Machine-learning estimates for known or invented materials (not calculations):

orthorhombic Dy2Co11Ag2S17 in Pmm2 by ML-DFT (r2SCAN) -> √⟨v_F²⟩ 1.86 ×10⁵ m/s